amorphous Ti$_{0.6}$Hf$_{0.4}$O$_{1.22}$N$_{0.52}$ on a 4H-SiC substrate; ML-r2SCAN with hybrid band edges (remark: a learned potential made the glass; this method failed a lab check); conduction band offset (CBO, Ti$_{0.6}$Hf$_{0.4}$O$_{1.22}$N$_{0.52}$ relative to 4H-SiC): -0.68 eV
amorphous Zr0.7Be0.3O1.7 on monolayer MoSe2; ML-r2SCAN with hybrid band edges (remark: a learned potential made the glass; this method failed a lab check); conduction band offset (CBO, Zr$_{0.7}$Be$_{0.3}$O$_{1.7}$ relative to MoSe$_{2}$): 1.75 eV
amorphous La0.8Zr0.2O1.6 on In2AsP; ML-r2SCAN with hybrid band edges (remark: a learned potential made the glass; this method failed a lab check); conduction band offset (CBO, La$_{0.8}$Zr$_{0.2}$O$_{1.6}$ relative to In$_{2}$AsP): 2.94 eV
amorphous ErAlO$_{3}$ on an AlGaAs$_{2}$ substrate; ML-r2SCAN with hybrid band edges (remark: a learned potential made the glass; this method failed a lab check; 4f levels left out); conduction band offset (CBO, ErAlO$_{3}$ relative to AlGaAs$_{2}$): 1.40 eV
amorphous Tb$_{0.9}$Mg$_{0.1}$O$_{1.45}$ on a single-layer WS$_{2}$ substrate; ML-r2SCAN with hybrid band edges (remark: a learned potential made the glass; this method failed a lab check; 4f levels left out); conduction band offset (CBO, Tb$_{0.9}$Mg$_{0.1}$O$_{1.45}$ relative to WS$_{2}$): 2.97 eV
amorphous Zr0.9Ta0.1O2.05 on Si; ML-r2SCAN with hybrid band edges (remark: a learned potential made the glass; this method failed a lab check); conduction band offset (CBO, Zr$_{0.9}$Ta$_{0.1}$O$_{2.05}$ relative to Si): 1.03 eV
amorphous Y$_{0.9}$Al$_{0.1}$O$_{1.5}$ on a GaN substrate; ML-r2SCAN with hybrid band edges (remark: a learned potential made the glass; this method failed a lab check); conduction band offset (CBO, Y$_{0.9}$Al$_{0.1}$O$_{1.5}$ relative to GaN): 1.49 eV
amorphous Co$_{0.7}$Hf$_{0.3}$ON$_{0.43}$ on a single-layer MoTe$_{2}$ substrate; ML-r2SCAN with hybrid band edges (remark: a learned potential made the glass; this method failed a lab check); conduction band offset (CBO, Co$_{0.7}$Hf$_{0.3}$O$_{1}$N$_{0.43}$ relative to MoTe$_{2}$): 0.95 eV
amorphous Si$_{0.7}$Ba$_{0.3}$O$_{1.03}$N$_{0.44}$ on a GaN substrate; ML-r2SCAN with hybrid band edges (remark: a learned potential made the glass; this method failed a lab check); conduction band offset (CBO, Si$_{0.7}$Ba$_{0.3}$O$_{1.03}$N$_{0.44}$ relative to GaN): 2.42 eV
amorphous P$_{0.8}$La$_{0.2}$Se$_{2.3}$ on a 4H-SiC substrate; ML-r2SCAN with hybrid band edges (remark: a learned potential made the glass; this method failed a lab check); conduction band offset (CBO, P$_{0.8}$La$_{0.2}$Se$_{2.3}$ relative to 4H-SiC): 1.07 eV
amorphous Hf$_{2}$Y$_{2}$O$_{7}$ on a 3C-SiC substrate; ML-r2SCAN with hybrid band edges (remark: a learned potential made the glass; this method failed a lab check); conduction band offset (CBO, Hf$_{2}$Y$_{2}$O$_{7}$ relative to 3C-SiC): 2.70 eV
amorphous P1O1.82N0.45 on Si; ML-r2SCAN with hybrid band edges (remark: a learned potential made the glass; this method failed a lab check); conduction band offset (CBO, P$_{1}$O$_{1.82}$N$_{0.45}$ relative to Si): 3.74 eV
amorphous La$_{0.8}$Hf$_{0.2}$O$_{1.16}$N$_{0.29}$ on a 4H-SiC substrate; ML-r2SCAN with hybrid band edges (remark: a learned potential made the glass; this method failed a lab check); conduction band offset (CBO, La$_{0.8}$Hf$_{0.2}$O$_{1.16}$N$_{0.29}$ relative to 4H-SiC): 0.05 eV
amorphous Sn0.6Ta0.4O1.89N0.21 on Ge; ML-r2SCAN with hybrid band edges (remark: a learned potential made the glass; this method failed a lab check); conduction band offset (CBO, Sn$_{0.6}$Ta$_{0.4}$O$_{1.89}$N$_{0.21}$ relative to Ge): 0.77 eV
amorphous Lu$_{0.9}$La$_{0.1}$O$_{0.91}$N$_{0.39}$ on a 4H-SiC substrate; ML-r2SCAN with hybrid band edges (remark: a learned potential made the glass; this method failed a lab check); conduction band offset (CBO, Lu$_{0.9}$La$_{0.1}$O$_{0.91}$N$_{0.39}$ relative to 4H-SiC): -0.31 eV
amorphous Sc$_{0.7}$La$_{0.3}$S$_{1.5}$ on a 4H-SiC substrate; ML-r2SCAN with hybrid band edges (remark: a learned potential made the glass; this method failed a lab check); conduction band offset (CBO, Sc$_{0.7}$La$_{0.3}$S$_{1.5}$ relative to 4H-SiC): 0.12 eV
amorphous Ho$_{0.7}$Al$_{0.3}$O$_{1.09}$N$_{0.27}$ on a Si substrate; ML-r2SCAN with hybrid band edges (remark: a learned potential made the glass; this method failed a lab check; 4f levels left out); conduction band offset (CBO, Ho$_{0.7}$Al$_{0.3}$O$_{1.09}$N$_{0.27}$ relative to Si): 1.46 eV
amorphous Ta$_{0.6}$Si$_{0.4}$O$_{2.3}$ on an In$_{2}$AsP substrate; ML-r2SCAN with hybrid band edges (remark: a learned potential made the glass; this method failed a lab check); conduction band offset (CBO, Ta$_{0.6}$Si$_{0.4}$O$_{2.3}$ relative to In$_{2}$AsP): 2.57 eV
amorphous Si0.9Dy0.1O1.95 on GaN; ML-r2SCAN with hybrid band edges (remark: a learned potential made the glass; this method failed a lab check; 4f levels left out); conduction band offset (CBO, Si$_{0.9}$Dy$_{0.1}$O$_{1.95}$ relative to GaN): 3.78 eV
amorphous Si$_{0.5}$Bi$_{0.5}$O$_{1.5}$P$_{0.17}$ on an InP substrate; ML-r2SCAN with hybrid band edges (remark: a learned potential made the glass; this method failed a lab check); conduction band offset (CBO, Si$_{0.5}$Bi$_{0.5}$O$_{1.5}$P$_{0.17}$ relative to InP): 2.04 eV
amorphous AlO$_{0.33}$N$_{0.78}$ on a 4H-SiC substrate; ML-r2SCAN with hybrid band edges (remark: a learned potential made the glass; this method failed a lab check); conduction band offset (CBO, Al$_{1}$O$_{0.33}$N$_{0.78}$ relative to 4H-SiC): 0.34 eV
amorphous Y0.7Al0.3O1.09As0.27 on GaSb; ML-r2SCAN with hybrid band edges (remark: a learned potential made the glass; this method failed a lab check); conduction band offset (CBO, Y$_{0.7}$Al$_{0.3}$O$_{1.09}$As$_{0.27}$ relative to GaSb): 1.84 eV
amorphous Ca$_{0.6}$Hf$_{0.4}$O$_{1.4}$ on an AlGaAs$_{2}$ substrate; ML-r2SCAN with hybrid band edges (remark: a learned potential made the glass; this method failed a lab check); conduction band offset (CBO, Ca$_{0.6}$Hf$_{0.4}$O$_{1.4}$ relative to AlGaAs$_{2}$): 1.21 eV
amorphous Nd$_{0.9}$Al$_{0.1}$S$_{1.5}$ on a single-layer WSe$_{2}$ substrate; ML-r2SCAN with hybrid band edges (remark: a learned potential made the glass; this method failed a lab check; 4f levels left out); conduction band offset (CBO, Nd$_{0.9}$Al$_{0.1}$S$_{1.5}$ relative to WSe$_{2}$): 1.40 eV
amorphous In$_{0.5}$La$_{0.5}$O$_{1.29}$N$_{0.14}$ on a GaN substrate; ML-r2SCAN with hybrid band edges (remark: a learned potential made the glass; this method failed a lab check); conduction band offset (CBO, In$_{0.5}$La$_{0.5}$O$_{1.29}$N$_{0.14}$ relative to GaN): -0.20 eV
amorphous Ge$_{0.9}$Zr$_{0.1}$O$_{2}$ on a Si substrate; ML-r2SCAN with hybrid band edges (remark: a learned potential made the glass; this method failed a lab check); conduction band offset (CBO, Ge$_{0.9}$Zr$_{0.1}$O$_{2}$ relative to Si): 0.79 eV
amorphous Tb0.9Ta0.1O1.6 on 4H-SiC; ML-r2SCAN with hybrid band edges (remark: a learned potential made the glass; this method failed a lab check; 4f levels left out); conduction band offset (CBO, Tb$_{0.9}$Ta$_{0.1}$O$_{1.6}$ relative to 4H-SiC): -0.03 eV
amorphous NbTbO$_{4}$ on a 4H-SiC substrate; ML-r2SCAN with hybrid band edges (remark: a learned potential made the glass; this method failed a lab check; 4f levels left out); conduction band offset (CBO, NbTbO$_{4}$ relative to 4H-SiC): -0.25 eV
amorphous Tm$_{0.8}$Tb$_{0.2}$O$_{1.5}$ on an InAs substrate; ML-r2SCAN with hybrid band edges (remark: a learned potential made the glass; this method failed a lab check; 4f levels left out); conduction band offset (CBO, Tm$_{0.8}$Tb$_{0.2}$O$_{1.5}$ relative to InAs): 3.15 eV
amorphous Ta0.8Zr0.2O2.4 on Ge7Sn; ML-r2SCAN with hybrid band edges (remark: a learned potential made the glass; this method failed a lab check); conduction band offset (CBO, Ta$_{0.8}$Zr$_{0.2}$O$_{2.4}$ relative to Ge$_{7}$Sn): 2.07 eV
amorphous Hf$_{0.8}$Mg$_{0.2}$O$_{1.1}$N$_{0.47}$ on a single-layer MoS$_{2}$ substrate; ML-r2SCAN with hybrid band edges (remark: a learned potential made the glass; this method failed a lab check); conduction band offset (CBO, Hf$_{0.8}$Mg$_{0.2}$O$_{1.1}$N$_{0.47}$ relative to MoS$_{2}$): 2.21 eV
amorphous Nd$_{0.9}$Al$_{0.1}$O$_{1.5}$ on a single-layer MoS$_{2}$ substrate; ML-r2SCAN with hybrid band edges (remark: a learned potential made the glass; this method failed a lab check; 4f levels left out); conduction band offset (CBO, Nd$_{0.9}$Al$_{0.1}$O$_{1.5}$ relative to MoS$_{2}$): 3.52 eV